Estimates, from a fitted model

Columns: ML-estimated compressional wave velocity [km/s]; ML-estimated atomic volume [Å³]; ML-estimated elastic modulus [GPa]; ML-estimated shear modulus [GPa]; ML-estimated bulk modulus [GPa]
Hf0.09Nb0.91As = 5.8 17.48 232 93 170
F$_2$ = 2.49 15.15 8.9 3.52 4.0
CoBiSO = 4.02 16.67 94 36.6 75
Rb$_{22}$H$_{12}$Sb = 2.47 37.6 11.5 4.72 7.8
PCSO (P4/nmm, no. 129) = 3.39 19.61 15.7 6.3 9
Eu$_2$HgBi$_2$ intermetallic (P6$_3$/mmc, no. 194) = 2.57 32.1 48.5 19.1 36
NaEu(FeAs)$_4$ = 4.00 17.85 85 34.0 56
Ca$_{3.8}$Lu$_{0.2}$Bi$_3$ intermetallic = 3.27 31.6 49.8 20.1 41